| formula | theory | remark | estimated electronic band gap taking tail states into account [eV] |
|---|---|---|---|
| SiScON glass (32.1 at.% Si, 4 at.% Sc, 51.8 at.% O and 12.2 at.% N) | ML-r²SCAN | a learned potential made the glass | 3.5 |